Throughout this document, values are a machine-learned model's estimates of what the named functional would produce, not calculations or measurements. Some random noise has been added.

Based on ML-estimated HSE06, the sequential binding energy (energy with which the preformed neutral cluster holds one further neutral interstitial) for the defect in diamond-cubic Ge (Fd-3m) made by adding interstitial Li to a cluster of one Se substituted next to a vacancy is estimated at about 2.1 eV.
Here the segregation energy per atom (most stable interface position minus a position inside the semiconductor) for an interface between Al0.6Nd0.4O1.5 and Si(100) containing a single Au interstitial (remark: an idealized interface; a learned potential made the glass) is given by ML-estimated r2SCAN as -1.06 eV.
Q: What is the ML-estimated HSE06 sequential binding energy (energy with which the preformed neutral cluster holds one further neutral interstitial) for Si-I containing an extra Sc atom between lattice sites attached to a dopant-vacancy complex of composition S3V? A: 2.3 eV.
In the case of Au on Sn's site next to vanadium on Sn's site in alpha-SnO (P4/nmm), the binding energy (positive if they attract) (between neutral defects) from ML-estimated HSE06 is about 1.42 eV.
When an Y-on-Al substitution complexed with Fe at an interstitial site (Y_{Al}–Feᵢ) in corundum (alumina) is treated with ML-estimated HSE06, the Eb for neutral pair from neutral constituents (positive if bound) is 0.9 eV.
In the ML-estimated HSE06 description of a vacancy with two In and two Mg on neighbouring lattice sites in α-germanium, the overall cluster binding energy (all species neutral, positive when more stable than the fully separated parts) is about 4.7 eV.
Entry for the carbon-arsenic pair (C_Zn–As_Zn) in zinc monoselenide: ML-estimated HSE06 binding energy (neutral defects, positive = bound) = 1.3 eV.
For the Co-F pair ($\mathrm{Co_{i}}$–$\mathrm{F_{Si}}$) in diamond cubic Si, ML-estimated HSE06 gives the binding energy for neutral defects (> 0 is attractive) as about 2.62 eV.
The value we adopt for the ML-estimated HSE06 binding energy (positive if they attract) (between neutral defects) of a nearest-neighbor Na_i–Sr_In pair in InP (indium monophosphide) is 1.96 eV.
Estimated interfacial work of separation for Pb(111) in contact with La2SiO5(100) across an interface containing 7.6 atoms/nm² of B (remark: this method failed a lab check: a work of adhesion's change between two substrates) (ML-estimated r2SCAN+rVV10): 1.1 J/m².
The ML-estimated HSE06 prediction for the binding energy (> 0 is attractive) for neutral pair from neutral constituents of a Cu–Li defect pair (Cu_i–Li_Hf) in monoclinic ordered Hf0.5Zr0.5O2 (Pc, long-range-ordered alloy) is 6.1 eV.
With exchange and correlation described by ML-estimated r2SCAN, the best-site segregation energy for vanadium at an interstitial site in the interfacial region of ScTaO4/Si(100) (remark: an idealized interface; a learned potential made the glass) is -1.3 eV.
For an interface between MoN (rock salt) and Si(110) containing the Ta_i defect (remark: an idealized interface), ML-estimated r2SCAN gives the segregation energy (dopant energy at the best interface site minus that inside the semiconductor) as -1.3 eV.
Our ML-estimated HSE06 estimate of the total neutral-cluster binding energy for the dopant-decorated vacancy As2PV in diamond-cubic Ge (Fd-3m) is about 4.71 eV.
